Predictions of a model fitted to DFT for real and hypothetical materials (not first-principles results):

Task: estimate the ML-r²SCAN with HSE06 band edges result for the point defect N_O in indium vanadate (InVO4) (#13) (remark: further charges may be stable).
Answer: transition level above valence band (+1/0) 1.4 eV

Task: estimate the ML-r²SCAN result for SnAcGe (#109).
Answer: bulk modulus 55 GPa

Task: estimate the ML-HSE06 with spin–orbit coupling result for the junction between GaAs and In0.0625Al0.1875Ga0.75As0.875Sb0.125, pseudomorphic on InP(001) (remark: this method failed a lab check).
Answer: hole barrier from the first layer into the second 0.0 eV

Q: What does ML-HSE give for AgNi2IO6 (R3)?
A: The predicted band gap is 1.9 eV.